Estimates, from a fitted model

For each compound: ML-estimated electrical resistivity [μΩ cm]; ML-estimated Young modulus [GPa]
Co1.4Pt0.6 11, 226